Estimates only: a machine-learned model predicted what each named method would give, and no value below is a calculation or measurement. Some random noise has been added.

Property: binding energy (cost of moving the two defects far apart, all species neutral); system: the C_Ge substitutional defect and the Hf interstitial side by side in germanium; estimated HSE06 value: 1.3 eV.
When the 1NN complex of the Cl interstitial with one Zr atom in place of a host Ge atom in Ge (Fd-3m) is treated with estimated HSE06, the neutral-pair binding energy (positive when the pair is more stable than its separate neutral parts) is about 2.3 eV.
The estimated HSE06 number for the pair stabilization energy (energy saved by combining two neutral defects into a neutral complex) of a defect pair in monolayer MoTe2 with a single Ti adatom next to a single Te vacancy is 1.47 eV.
Within estimated r2SCAN+rVV10, the relaxed work of adhesion for an interface holding O at 11.4 atoms per nm² between Na(110) and N-ended ε-TaN-type TaN(11-21) (remark: this method has passed no lab check, and failed one on pairs that react) comes to 1.5 J/m2.
With estimated HSE06, the pair binding strength (energy by which the neutral pair lies below its separate neutral constituents) for the Au_i defect with the S-on-N substitution as its nearest neighbour in cubic BN is 3.2 eV.
The estimated r2SCAN dopant segregation energy (best interface site relative to the semiconductor interior, negative if the interface is preferred) for the Cr_i defect at the plane of contact between TaGe2 and Ge(111) (remark: an idealized interface) is -3.24 eV.
For the In(101)/rock salt-type TaN(110) stack with 7.3e14 atoms/cm² of C between the layers (remark: not checked against measurements), the estimated r2SCAN impurity-modified work of separation is 1.6 J/m2.
[estimated r2SCAN] The segregation energy (negative when the best interface site is more stable than a site inside the semiconductor) for Ge substituting for Si at the boundary between Si(110) and a film of CaGe (remark: an idealized interface) is -0.1 eV.
Estimated r2SCAN puts the work of separation (relaxed separated slabs minus the joined interface, per unit area, with the impurity on its preferred side) for Pb(001) bonded to rock salt-type TaN(110) with 10.1 atoms of B per square nanometre in between (remark: not checked against measurements) at 1.11 J/m2.
At the estimated r2SCAN level, the relaxed separation work for Na(110)/TiSi2(001) (C54 structure) with 13.3 atoms/nm² of O between film and substrate (remark: not checked against measurements) is 1.2 J/m².
When the Zn-on-Si substitution at the boundary between Si(001) and a film of Nb3Rh (remark: an idealized interface) is treated with estimated r2SCAN, the energy of segregation (dopant at the optimal interface site minus dopant in the semiconductor) is -1.58 eV.
Estimated HSE06 capture energy (drop in energy on adding one neutral interstitial to the neutral cluster) for the Cl interstitial added to a complex of one vacancy and two Sb on adjoining lattice sites in silicon: 3.31 eV.
Estimated r2SCAN predicts the bulk-to-interface transfer energy (dopant energy at the best interface site minus that in the semiconductor) for an interface between Ru2Si and SiGe(001) containing a single Ru interstitial (remark: an idealized interface) to be -2.4 eV.
We report the estimated r2SCAN relaxed adhesion energy (work per area to split the interface, minimized over which surface keeps the impurity) for Be(0001) bonded to Mo-ended rhombohedral MoB2-type MoB2(0001) with 9.6 H atoms per square nanometre in between (remark: not checked against measurements) as about 2.3 J/m².
Note that the estimated HSE06 defect binding energy (pair and separate parts all uncharged, positive means bound) for a complex of Zr substituting for Ga and a single Cr interstitial at nearest-neighbour separation in wurtzite GaN is 0.89 eV.
